Estimated by a model fitted to DFT

compound & symmetry & system & theory & remark & result \\
\hline
monoclinic HfO$_2$ & - & F–B complex (F$_{\mathrm{i}}$–B$_{\mathrm{Hf}}$) & estimated HSE & shallow levels aren't counted & E(-/0) - E$_{VBM}$ 1.82 eV \\
rutile GeO$_2$ & P4$_2$/mnm & Co–Co complex (Co$_{\mathrm{i}}$–Co$_{\mathrm{i}}$) & ML-estimated HSE & shallow levels aren't counted & E(3+/4+) - E$_{VBM}$ 1.71 eV \\
beta-Ga2O3 & C2/m & S on O's site next to Sc on Ga's site & estimated HSE & shallow levels aren't counted & E(0/2+) - E$_{VBM}$ 1.65 eV \\
HfZrO$_4$ & Pc & Mg–Mg complex (Mg$_{\mathrm{Zr}}$–Mg$_{\mathrm{Hf}}$), modeled as an ordered alloy & surrogate HSE & shallow levels aren't counted & E(0/+) - E$_{VBM}$ 0.64 eV \\
alpha-quartz SiO$_2$ & P3$_2$21 & Te–B complex (Te$_{\mathrm{O}}$–B$_{\mathrm{Si}}$) & estimated HSE & shallow levels aren't counted & E(+/3+) - E$_{VBM}$ 0.59 eV \\
3C-SiC & - & vacancy–Te complex (V$_{\mathrm{C}}$–Te$_{\mathrm{C}}$) & ML-estimated HSE & shallow levels aren't counted & E(2+/4+) - E$_{VBM}$ 0.62 eV \\
α-Al$_2$O$_3$ & - & Mo–F complex (Mo$_{\mathrm{Al}}$–F$_{\mathrm{O}}$) & ML-predicted HSE & shallow levels aren't counted & E(3+/4+) - E$_{VBM}$ 1.2 eV \\
bixbyite In$_2$O$_3$ & Ia-3 & In–Ca complex (In$_{\mathrm{O}}$–Ca$_{\mathrm{In}}$) & ML-HSE & shallow levels aren't counted & E(0/2+) - E$_{VBM}$ 2.38 eV \\